{"compound": "rhombohedral TiIn₃Y₃S₈", "space_group": "R3̄m, #166", "method": "ML-r²SCAN+rVV10", "mean linear CTE at 300 K [ppm/K]": 18}
{"compound": "orthorhombic Ga₇Ni₅Y", "space_group": "Imm2, #44", "method": "ML-r²SCAN+rVV10, quasi-harmonic to first order", "direction-averaged linear expansion coefficient α_L(300 K) computed with the r2SCAN functional [ppm/K]": 13}
{"compound": "monoclinic TaScO₄", "space_group": "P2/c, #13", "method": "ML-r²SCAN", "mean linear CTE at 300 K [ppm/K]": 4}
{"compound": "rhombohedral ZnHgTe₂", "space_group": "R3m, #160", "method": "ML-r²SCAN+rVV10", "mean linear CTE at 300 K [ppm/K]": 6}
{"compound": "trigonal Zr₄Ge₂CS", "space_group": "P3̄m1, #164", "method": "ML-r²SCAN, quasi-harmonic to first order", "direction-averaged linear expansion coefficient α_L(300 K) computed with the r2SCAN functional [ppm/K]": 9}
{"compound": "rhombohedral HfMoB₂O₆", "space_group": "R3̄, #148", "method": "ML-r²SCAN, quasi-harmonic to first order", "direction-averaged linear expansion coefficient α_L(300 K) computed with the r2SCAN functional [ppm/K]": 3}
{"compound": "triclinic Al₂PtMgO₆", "space_group": "P1̄, #2", "method": "ML-r²SCAN, quasi-harmonic to first order", "direction-averaged linear expansion coefficient α_L(300 K) computed with the r2SCAN functional [ppm/K]": 5}
{"compound": "orthorhombic PbCs₂Ge", "space_group": "Ibca, #73", "method": "ML-r²SCAN, quasi-harmonic to first order", "direction-averaged linear expansion coefficient α_L(300 K) computed with the r2SCAN functional [ppm/K]": 30}
{"compound": "K16O7", "space_group": "I-43m", "method": "ML-r²SCAN", "mean linear CTE at 300 K [ppm/K]": 31}
{"compound": "tetragonal SrC₂", "space_group": "I4/mmm, #139", "method": "ML-r²SCAN, quasi-harmonic to first order", "direction-averaged linear expansion coefficient α_L(300 K) computed with the r2SCAN functional [ppm/K]": 16}
{"compound": "hexagonal VMg₂O₄", "space_group": "P6₃mc, #186", "method": "ML-r²SCAN, quasi-harmonic to first order", "direction-averaged linear expansion coefficient α_L(300 K) computed with the r2SCAN functional [ppm/K]": 7}
{"compound": "SiSeTe", "space_group": "P63/m", "method": "ML-r²SCAN+rVV10, quasi-harmonic to first order", "direction-averaged linear expansion coefficient α_L(300 K) computed with the r2SCAN functional [ppm/K]": 19}